Estimates, from a fitted model

Columns: ML-estimated band gap [eV]; ML-estimated highest zone-center phonon frequency [wavenumbers]; ML-estimated formation energy [eV/at.]; ML-estimated volume per atom [Å³ per atom]
Ce6Eu2S11 | 1.48 295 -2.43 24.1
Rb<sub>0.9</sub>Cs<sub>0.1</sub>CdB<sub>3</sub>O<sub>6</sub> | 4.05 1530 -2.41 13.33
K2SrNb2O7 | 3.40 806 -2.89 14.48
Ag<sub>2</sub>CeS<sub>7</sub>Tl<sub>2</sub> | 1.35 394 -0.64 23.8
Nd0.96Tb0.04OF | 5.88 482 -4.16 14.86
CuSbPbS0.5Se2.5 | 0.90 282 -0.34 25.0
BLaO<sub>6</sub>Sc<sub>2</sub> | 5.68 1125 -3.67 11.95
Cl<sub>6</sub>Co<sub>4</sub>O<sub>15</sub>V<sub>4</sub>Zn<sub>4</sub> | 2.04 848 -1.84 15.11
La<sub>1.8</sub>Pt<sub>0.2</sub>O<sub>3</sub> | 3.06 619 -3.48 16.26
Hf0.1Zr1.9CN4 | 2.99 2059 -1.19 12.66
Y<sub>1.95</sub>Ga<sub>0.05</sub>S<sub>3</sub> | 2.91 352 -2.36 23.4
Pb3SeS2 | 0.33 76.5 -0.50 26.9
Rb<sub>2</sub>Se<sub>8</sub>Si<sub>3</sub>Zn | 3.03 504 -0.92 28.4
In<sub>0.999</sub>Ge<sub>0.001</sub>Te | 0.29 114 -0.37 30.6
Ti2Bi3Se7 | 0.35 261 -0.71 25.3
Zn<sub>0.22</sub>Cd<sub>0.78</sub>O | 2.50 401 -1.41 12.38
Ag<sub>0.06</sub>Tl<sub>0.94</sub>TaS<sub>3</sub> | 0.78 403 -0.88 23.1
IKMg | 2.55 247 -0.98 37.5
Ge<sub>0.9</sub>Sn<sub>0.1</sub>Te | 0.62 155 -0.22 27.7
BaC<sub>0.95</sub>S<sub>0.05</sub>N<sub>2</sub> | 3.47 2096 -0.89 17.27
Ag<sub>6</sub>AsClSe<sub>5</sub> | 1.11 278 -0.19 23.1
KMgBi<sub>0.85</sub>Sb<sub>0.15</sub> | 0.10 251 -0.58 32.9
NaYb(PO3)2 | 2.90 1148 -2.85 13.29
NaI<sub>0.99</sub>Br<sub>0.01</sub> (Fm-3m, cubic) | 5.79 119 -1.50 34.0